Estimated by a model fitted to DFT

compound	theory	remark	work of separation W<sub>sep</sub> [J m⁻²]
trigonal TiSe<sub>2</sub>(0001)/orthorhombic Ni<sub>2</sub>Ge(100)	estimated r²SCAN+rVV10	-	1
hexagonal Co(0001)/hexagonal NaO(0001)	estimated r²SCAN+rVV10	this method failed a lab check: work of separation	1.7
fcc Cu(111)/trigonal ZrTe<sub>2</sub>(0001)	estimated r²SCAN+rVV10	-	1.1
Ti(0001) on TiN(110) (rock salt structure)	estimated r²SCAN+rVV10	this method has passed no lab check, and failed one on pairs that react	4.6